At the ML-HSE06 level, an orthorhombic Cs<sub>3</sub>SbTe<sub>4</sub>(110) slab (space group Pnma) (from the bulk band edges) shows a VBM depth below vacuum of 4.43 eV. According to ML-r2SCAN, monoclinic SmSeO<sub>4</sub>F (space group C2/m) (remark: without LO-TO splitting) has a maximum zone-center phonon frequency (no LO-TO splitting) of 970 1/cm. According to an ML model of a learned potential, a-Ge<sub>30</sub>Sb<sub>18</sub>Te<sub>52</sub> (at.%) has a density of 5.73 g/cm3. At the ML-HSE06 level, a tetragonal ErTeF(001) slab (space group P4/nmm) (from the bulk band edges) (remark: 4f levels left out) shows a VBM depth below vacuum of 6.06 eV. At the ML-r2SCAN on a learned potential's paths level, Ta vacancy diffusion in hexagonal ZnTa<sub>4</sub>C<sub>2</sub>As (space group P-6m2) (path: the easiest) shows a migration energy of 3.51 eV. At the ML-r2SCAN level, Ti6Bi9Ir16C12O5 (space group C222) shows a predicted E<sub>g</sub> of 0.00 eV. At the ML-r2SCAN+rVV10 level, orthorhombic Ta<sub>3</sub>O<sub>13</sub>Si<sub>2</sub> (space group Amm2) shows a shear modulus G of 54 GPa. According to ML-r2SCAN, orthorhombic intermetallic CaInAl (space group Pnma) has a ΔE<sub>f</sub> of -0.43 eV atom⁻¹. According to ML-r2SCAN+rVV10, I-42m Cu2CdSnTe4(001) on P-3m1 CaMg2N2(10-11) (remark: this method failed a lab check) has an interfacial work of separation of 0.74 J m-2. At the ML-r2SCAN level, tetragonal Ga<sub>3</sub>Li<sub>3</sub>Cl<sub>2</sub>S<sub>4</sub> (space group I-42d) shows a predicted E<sub>g</sub> of 2.97 eV. According to ML-r2SCAN+rVV10, amorphous Ba56Ge18Sn15Ag11 oxide (remark: a learned potential made the glass) has a formation energy of -2.41 eV atom⁻¹. At the ML-HSE06 level, an orthorhombic Au<sub>2</sub>CaSiSe<sub>4</sub>(001) slab (space group I222) (from the bulk band edges) shows a VBM depth below vacuum of 5.56 eV.